Machine-learning estimates for possibly hypothetical materials

When Al8W4Hf (space group I4/mmm, No. 139) is calculated with ML-r²SCAN, the universal anisotropy index (5G_V/GR + KV/KR − 6) is 0.30.

When AlInZr (space group I41/amd, No. 141) is calculated with ML-r²SCAN, the universal anisotropy index (5G_V/GR + KV/KR − 6) is 0.140.

We ran ML-r²SCAN+U on FeKP4O12 (space group C2/c, No. 15) and found that its universal anisotropy index (5G_V/GR + KV/KR − 6) is 0.91.

When RhAg21GaMg6Sr11 (space group R3m, No. 160) is calculated with ML-r²SCAN+rVV10, the universal anisotropy index (5G_V/GR + KV/KR − 6) is 0.283.

When ZnNiScSi2 (space group P-31m, No. 162) is calculated with ML-r²SCAN, the universal anisotropy index (5G_V/GR + KV/KR − 6) is 0.40.

We ran ML-r²SCAN on Au3Ag2Cu3 (space group Immm, No. 71) and found that its universal anisotropy index (5G_V/GR + KV/KR − 6) is 2.24.

When Al2Ir5PdSc2 (space group Pm, No. 6) is calculated with ML-r²SCAN, the universal anisotropy index (5G_V/GR + KV/KR − 6) is 0.32.

We ran ML-r²SCAN on Ir2BaP4 (space group I4/mmm, No. 139) and found that its universal anisotropy index (5G_V/GR + KV/KR − 6) is 0.30.

When Sn3MnCu4Sr2 (space group Cmm2, No. 35) is calculated with ML-r²SCAN, the universal anisotropy index (5G_V/GR + KV/KR − 6) is 0.37.

We ran ML-r²SCAN on Zn3Ca3Si7C2 (space group P-31m, No. 162) and found that its universal anisotropy index (5G_V/GR + KV/KR − 6) is 0.43.

We ran ML-r²SCAN+rVV10 on Ge30H22Cr2N4O10 (space group P-1, No. 2) and found that its universal anisotropy index (5G_V/GR + KV/KR − 6) is 2.53.

We ran ML-r²SCAN on Rh2Ir3Sr (space group P6/mmm, No. 191) and found that its universal anisotropy index (5G_V/GR + KV/KR − 6) is 0.172.

When Ag2GaPd7 (space group I4/mmm, No. 139) is calculated with ML-r²SCAN, the universal anisotropy index (5G_V/GR + KV/KR − 6) is 1.74.

When Y3RhPt2IrSn2 (space group Amm2) is calculated with ML-r²SCAN, the universal anisotropy index (5G_V/GR + KV/KR − 6) is 0.48.

We ran ML-r²SCAN on GaNbGe (space group Cmcm, No. 63) and found that its universal anisotropy index (5G_V/GR + KV/KR − 6) is 0.240.

We ran ML-r²SCAN on arsenopyrite-type RhSb2 and found that its universal anisotropy index (5G_V/GR + KV/KR − 6) is 0.63.

When NbNi2Al3 (space group P4/mmm) is calculated with ML-r²SCAN, the universal anisotropy index (5G_V/GR + KV/KR − 6) is 1.24.

We ran ML-r²SCAN on SnCa3O (space group P63/mmc, No. 194) and found that its universal anisotropy index (5G_V/GR + KV/KR − 6) is 0.81.

We ran ML-r²SCAN on Cu4PdCoFe2 (space group P4mm, No. 99) and found that its universal anisotropy index (5G_V/GR + KV/KR − 6) is 2.57.

We ran ML-r²SCAN on Pt2Ir3Ni3Cu2In4Zr2 (space group P-4m2, No. 115) and found that its universal anisotropy index (5G_V/GR + KV/KR − 6) is 1.38.

When Rh2PtIr2CuTi2 (space group Cm, No. 8) is calculated with ML-r²SCAN, the universal anisotropy index (5G_V/GR + KV/KR − 6) is 0.48.

When La2Pd3ZnPb4 (space group P-4m2) is calculated with ML-r²SCAN, the universal anisotropy index (5G_V/GR + KV/KR − 6) is 0.54.

We ran ML-r²SCAN on CaIrCu4 (space group F-43m) and found that its universal anisotropy index (5G_V/GR + KV/KR − 6) is 0.071.

When Bi2PtHf6 (space group P-62m, No. 189) is calculated with ML-r²SCAN, the universal anisotropy index (5G_V/GR + KV/KR − 6) is 0.208.